Machine-learning estimates, not calculations

- ferroelectric orthorhombic HfO₂, H-Te pair (Hᵢ–Te_O): estimated hybrid DFT (HSE06) Eb (positive if bound) for Te_O⁶⁺ + Hᵢ⁺ -> (Te_O–Hᵢ)⁷⁺ -0.66 eV
- C in Fd-3m, Zr migration by the interstitial mechanism, diamond-cubic, charge +1: surrogate DFT (r2SCAN) migration barrier 2.45 eV